Surrogate-model predictions

1. α-quartz SiO2, Zr_Si substitution paired with a chromium atom at an interstitial site: ML-estimated HSE06 (remark: shallow levels aren't counted) +2/+1 ionization level above the VBM 2.41 eV
2. monoclinic HfO2, complex of Se substituting for O and a H interstitial: ML-HSE06 (remark: shallow levels aren't counted) transition level above valence band (+5/+3) 0.91 eV
3. wurtzite gallium nitride, pair made of vanadium at an interstitial site and Ni at an interstitial site: surrogate HSE06 (remark: shallow levels aren't counted) (3+/4+) transition level above the valence band 0.22 eV
4. m-ZrO2, La on Zr's site next to interstitial Li: ML-predicted HSE06 (remark: shallow levels aren't counted) position of the -1/-2 level above the VBM 5.21 eV